# Estimates from a network trained on simulations (not first-principles results)

When Zn3B2C4O12 (P-1) is calculated with ML-r2SCAN, the electron effective mass is 4.4 m_e. We ran ML-r²SCAN+rVV10 on PH12I9BrCl3 (P21) and found that its electron effective mass is 1.14 m_e. We ran ML-r²SCAN+rVV10 on ZrHfN2I2 (Pmm2) and found that its electron effective mass is 0.59 m_e. We ran ML-r2SCAN on Sc2LaB3O9 (R-3m) and found that its electron effective mass is 6.3 m_e. When W11Cu8Sc6O46 (Ia-3d) is calculated with ML-r2SCAN, the electron effective mass is 2.8 m_e. When Hg2MgTe3 (Cc) is calculated with ML-r²SCAN+rVV10, the electron effective mass is 0.071 m_e. When ScLiRb2H6 (Fm-3m) is calculated with ML-r2SCAN, the electron effective mass is 0.92 m_e. We ran ML-r2SCAN on YSeF (P4332) and found that its electron effective mass is 1.08 m_e. When Sn6Tl6MgCs6 (R-3) is calculated with ML-r2SCAN, the electron effective mass is 0.99 m_e. When Ga2K3Fr3O6 (C2/m) is calculated with ML-r2SCAN, the electron effective mass is 0.35 m_e. When MnLaSr2NaTe4Se (P-1) is calculated with ML-r²SCAN+rVV10, the electron effective mass is 0.73 m_e. When Ac2Y2MgZnS8 (C2) is calculated with ML-r2SCAN, the electron effective mass is 0.61 m_e. When CrSSe2 (P1) is calculated with ML-r2SCAN, the electron effective mass is 1.48 m_e. When YBrCl2 (C2/m) is calculated with ML-r²SCAN+rVV10, the electron effective mass is 1.36 m_e. We ran ML-r2SCAN on Cs2Li2GeO4 (P-1) and found that its electron effective mass is 0.44 m_e. We ran ML-r2SCAN on SrSiB2O6 (P212121) and found that its electron effective mass is 0.54 m_e. When TlNa2KCl4 (P2/m) is calculated with ML-r²SCAN+rVV10, the electron effective mass is 0.71 m_e. When ScKSiS4 (P21) is calculated with ML-r2SCAN, the electron effective mass is 2.31 m_e. We ran ML-r2SCAN on GaPdRbF6 (Pnma) and found that its electron effective mass is 23.5 m_e. When Rh3RbS5 (C2/m) is calculated with ML-r2SCAN, the electron effective mass is 1.54 m_e. When In2SrP2O7 (R32) is calculated with ML-r2SCAN, the electron effective mass is 0.93 m_e. When FeBa2H6 (I4/m) is calculated with ML-r2SCAN, the electron effective mass is 1.45 m_e. We ran ML-r²SCAN+U on MnCoZnO4 (P4122) and found that its electron effective mass is 1.35 m_e. We ran ML-HSE06 with spin-orbit coupling where it matters, over all directions on La6Al3H22C22N15 (R-3) and found that its electron effective mass is 4.5 m_e.